{"compound": "Sc4SbN2", "space_group": "No. 63", "method": "ML-DFT (r2SCAN)", "transverse sound speed [km/s]": 4.00}
{"compound": "CuAgAu2", "space_group": "P4/mmm", "method": "ML-DFT (r2SCAN)", "transverse sound speed [km/s]": 1.39}